These notes report only estimates from a machine-learned model of what the named methods would give, not calculations or measurements. Some random noise has been added.

Q: What is the surrogate r2SCAN meta-GGA energy of segregation (dopant at the optimal interface site minus dopant in the semiconductor) for ZrCr2 (relaxed from COD 1524738) on Si(100) with Zn substituting for Si at the interface (remark: an idealized interface)? A: about -2.6 eV.
The pair binding strength (energy by which the neutral pair lies below its separate neutral constituents) that surrogate HSE06 hybrid DFT assigns to the Mn_Te substitutional defect paired with a single Al adatom at nearest-neighbour distance in 1L-MoTe2 is 2.92 eV.
The table lists the surrogate HSE06 hybrid DFT binding energy of the complex (positive means attraction) for neutral defects for a nitrogen–iron defect pair (N_O–Fe_Sn) in rutile SnO2 (No. 136) as 1.6 eV.
We report the surrogate HSE06 hybrid DFT binding energy (neutral pair from neutral constituents, energy released on pairing) for a vacancy of B next to Zn on B's site in c-BN as 1.9 eV.
The segregation energy (best interface site versus semiconductor bulk, negative values favour pile-up) for B occupying one Si site where CaSi meets SiGe(100) (remark: an idealized interface), according to surrogate r2SCAN meta-GGA, is -0.2 eV.
Method: surrogate HSE06 hybrid DFT; property: binding energy (neutral defects, energy cost of separating the pair); structure: germanium substituting for indium complexed with a vacant indium site in zinc blende InP; value: about 1.2 eV.
Method: surrogate r2SCAN meta-GGA; property: segregation energy (dopant energy at the best interface site minus that inside the semiconductor); structure: the Ga-on-Si substitution at the interface of Si(111) with an overlayer of V3Ge (remark: an idealized interface); value: about -0.94 eV.
If you need the segregation energy per atom (most stable interface position minus a position inside the semiconductor) for a single Li interstitial at the Rh/Si(111) interface (remark: an idealized interface), surrogate r2SCAN meta-GGA gives about -1.2 eV.
What does surrogate HSE06 hybrid DFT give for the total binding energy of a vacancy whose nearest neighbours include one B and one Si in diamond-cubic Ge (Fd-3m) (remark: all defects neutral)? -0.33 eV.
Next is H on O's site next to interstitial H in monoclinic ZrO2 (P21/c), where surrogate HSE06 hybrid DFT puts the pairing energy (neutral pair from neutral constituents, > 0 is attractive) at 1.8 eV.
Surrogate r²SCAN+rVV10 relaxed work of separation for the TiN(001)/FeSi-type CoSi(001) interface after the addition of a sheet density of 6.5e14 O atoms per cm² (remark: this method has passed no lab check, and failed one on pairs that react): about 1.9 J/m².
